Approximate values from a learned model for possibly hypothetical materials (not simulated directly)

According to ML-r2SCAN+rVV10, non-crystalline Ge16Si41Te43 (remark: a learned potential made the glass) has a gravimetric density of 4.36 g cm⁻³. At the ML-HSE06 level, amorphous Si93Sc7 oxynitride with 22% N (remark: a learned potential made the glass) shows a predicted electronic band gap taking tail states into account of 4.57 eV. According to ML-r2SCAN+U, Ca6HfO8 (calcium hafnium oxide) in I4/mmm, #139 has an incompressibility of 112 GPa. According to ML-r2SCAN with HSE06 band edges, substitutional Co on the Cd site in cadmium silicon diarsenide (CdSiAs2) in I-42d, #122 (in the growth environment that most promotes this defect) (remark: further charges may be stable) has a formation energy (EF = Eg/2) of 1.28 eV. At the ML model of the study of a defect (r2SCAN+rVV10, against HSE06's band edges) level, an interstitial H atom in Ca3Ga2N4 (calcium gallium nitride) in Pnna, #52 (remark: further charges may be stable) shows a defect formation energy at mid-gap under the most favorable growth conditions of 0.74 eV. At the ML-r2SCAN+rVV10 with HSE06 band edges level, the L12 HfIr3(110)/orthorhombic Sr2Ta2O7(010) interface (remark: this method failed a lab check) shows a ΦBn of 0.06 eV. According to ML-HSE06 on a learned potential's paths, Sn vacancy migration in Na2Cr2SnS6 (sodium chromium tin sulfide) in C2/m, #12 (ion charge: 2, path: the easiest) has a barrier height for migration of 1.30 eV. According to ML-r2SCAN+rVV10 with HSE06 band edges, the Tl(10-10)/single-layer SnS contact (remark: this method failed a lab check) has a ΦBn of 0.66 eV. At the ML-r2SCAN with HSE06 band edges level, substitutional Eu on the Sn site in SnMg2GeP4 in I-4, #82 (remark: further charges may be stable) shows an ε(-/0) − Ev of 0.85 eV. According to ML-r2SCAN+rVV10, a dilute Sr solute in Mo in P63/mmc has an enthalpy of dissolution of the solute from its elemental form of 5.04 eV. At the ML-HSE06 + spin-orbit coupling level, the interface of In0.5Al0.0625Ga0.4375As with Hg0.5Zn0.5Se on In0.4375Al0.5625As(001) (remark: this method failed a lab check) shows a conduction band offset (Hg0.5Zn0.5Se relative to In0.5Al0.0625Ga0.4375As) of -0.39 eV. According to ML-r2SCAN with HSE06's shift, non-crystalline 88.9SiO2·11.1Bi2O3 (remark: a learned potential made the glass; this method failed a lab check) has a predicted optical band gap Eg from the Tauc plot of 4.90 eV. At the ML-r²SCAN level, HfNi2Ga on ZnSe(001) shows an interfacial energy of 0.28 J m⁻². According to ML-r2SCAN+rVV10, a Zr(0001) coating on RuO2(110) (remark: this method failed a lab check) has an ideal work of separation of 5.79 J m⁻². According to ML-r2SCAN with HSE06 band edges, SiGe(110) contacted by LaIr2 (remark: this method failed a lab check) has a ΦBn of 0.70 eV. At the ML-r2SCAN+rVV10 level, non-crystalline 38.5In2O3·32.5Bi2O3·29.1SiO2 (remark: a learned potential made the glass) shows a tensile modulus of 69 GPa.